Estimated by a model fitted to DFT

- Cu3TaSe4(110)/ZnGeP2(110): ML-r2SCAN+rVV10 work of separation (WoS) 0.85 J m⁻²
- R3m BaTiO3(11-20) on Ia-3 Pr2O3(110): ML-r2SCAN+rVV10 work of separation (WoS) 1.76 J m⁻²
- P63/mmc Pm(0001) on P6/mmm TaB2(0001): ML-r2SCAN+rVV10 work of separation (WoS) 3.83 J m⁻²
- PaAs(100)/NbP(001): ML-r2SCAN+rVV10 work of separation (WoS) 3.41 J m⁻²
- PbF2(111)/ZnTe(111)B: ML-r2SCAN+rVV10 work of separation (WoS) 0.47 J m⁻²
- SrNbO3(101)/ThTe(110): ML-r2SCAN+rVV10 work of separation (WoS) 1.99 J m⁻²
- Zr(0001) on a CrB-type YSi(111) substrate: ML-r2SCAN+rVV10 (remark: this method has passed no lab check, and failed one on pairs that react) interfacial cleavage energy 2.71 J m⁻²
- SrTiO3(100)/CsH(100): ML-r2SCAN+rVV10 work of separation (WoS) 0.77 J m⁻²
- NiTe2(0001)/LaPb3(110): ML-r2SCAN+rVV10 work of separation (WoS) 1.1 J m⁻²
- Pd(110)/Sr(10-10): ML-r2SCAN+rVV10 work of separation (WoS) 3.39 J m⁻²
- Pt2Ge(10-10)/Ti6O(10-10): ML-r2SCAN+rVV10 work of separation (WoS) 5.17 J m⁻²
- Sn(100)/Fe3Al(110): ML-r2SCAN+rVV10 work of separation (WoS) 2.35 J m⁻²